Properties predicted by machine learning for possibly hypothetical materials (not simulated directly)

Si₉Se₈₃S₈ glass | ML-r2SCAN+rVV10 (remark: a learned potential made the glass) | Young's modulus 11.4 GPa
Fm3̄m Cs₂TeCl₆(110) with a R3̄m LaSb₅O₁₂(101̄4) overlayer | ML-r2SCAN+rVV10 with HSE06 band edges | valence offset (film less substrate) -0.51 eV
Pb in Au at 600 K | ML-r2SCAN meta-GGA | free energy of segregation to grain boundaries -0.47 eV
GaSi3N5 (P-6) | ML-r2SCAN meta-GGA | shear modulus 96 GPa
amorphous SiO2/HfO2 with an oxide layer of 75% Th and 25% Y | ML-r2SCAN meta-GGA (remark: a learned potential made the glass; this method failed a lab check; the HfO2 is largely crystalline) | threshold shift -0.381 V
Na₃Mn₂SbO₆ (C2/m, no. 12), at 300 K | ML-r2SCAN meta-GGA | isotopically pure lattice thermal conductivity 5.7 W/(m K)
Zr₄VAlC₂N₂ (Pmma, no. 51), (001) slab | ML-r2SCAN meta-GGA | work function 3.00 eV
YScO3/La0.5Bi0.5ScO3 on SrHfO3(001) | an ML model of a dielectric-dependent hybrid with spin–orbit coupling (remark: this method failed a lab check) | hole barrier from the first layer into the second -0.58 eV
CoCu2GeSeS3 (I-42m), Cu migration by the interstitial mechanism, charge: 1, path: the easiest | ML-HSE06 on a learned potential's paths | migration barrier 0.20 eV
columbium (Pm3̄n, no. 223), dilute Pt solute | ML-r2SCAN meta-GGA | heat of solution from its element -2.17 eV
barium nitridoborate (Cmce, no. 64) | ML-r2SCAN meta-GGA | static permittivity 17.7
3C-SiC(001)/PtSb interface | ML-r2SCAN with HSE06 band edges (remark: this method failed a lab check) | electron barrier 0.72 eV
P6₃mc MgTe(112̄0) on a P4₂/mnm MgSb₂O₆(100) substrate | ML-r2SCAN+rVV10 (remark: this method failed a lab check) | work of separation 1.36 J/m²
Pnma TcP₃(100) with a Fm3̄m CsH(100) overlayer | ML-r2SCAN+rVV10 with HSE06 band edges | valence offset (film less substrate) 0.15 eV
Ga dissolved in W at 700 K | ML-r2SCAN meta-GGA | free energy of segregation to grain boundaries -0.99 eV
Sn2(PO4)F (P-421m) | ML-r2SCAN+rVV10 | hole mass 1.37 m_e